CdAlAsTe (space group R3m) was studied in ML-r²SCAN+rVV10, where its m$_e$*[001] equals 0.12 m_e. Within ML-r²SCAN, AgNi$_2$S$_3$ (space group No. 164) is found to have an imaginary dielectric function ε$_2$(633 nm) of 19.